Y₃Zn₂Sc₃ (P6̄2m) was studied in ML-r²SCAN, where its hyperbolic window width equals 0.000 eV. Ca2Co4InSi3 (P-4m2) was studied in ML-r²SCAN, where its hyperbolic window width equals 0.000 eV. Mg2Al13Pd3Pt3Au (P4/mmm) was studied in ML-r²SCAN, where its hyperbolic window width equals 0.000 eV. Within ML-r²SCAN, Mg3Sc3Ni (I-4) is found to have a hyperbolic window width of 0.000 eV. Within ML-r²SCAN, Mg2In3Ag2 (P-1) is found to have a hyperbolic window width of 0.000 eV. AgNiBe₂N (P4/mmm) was studied in ML-r²SCAN, where its hyperbolic window width equals 0.000 eV. PdPt₄Y₅ (Immm) was studied in ML-r²SCAN, where its hyperbolic window width equals 0.000 eV. Within ML-r2SCAN+rVV10, AgCuCe₃Te₆Se₅ (Cmcm) is found to have a hyperbolic window width of 0.376 eV. GaIr₄Ni₅ (P4/mmm) was studied in ML-r²SCAN, where its hyperbolic window width equals 0.000 eV. Within ML-r²SCAN, TaBaGe₃ (I4mm) is found to have a hyperbolic window width of 0.000 eV. Within ML-r²SCAN, Rh₄MnCa₂P₃ (P1̄) is found to have a hyperbolic window width of 0.000 eV. Sr2MgGa7 (R-3m) was studied in ML-r²SCAN, where its hyperbolic window width equals 0.000 eV.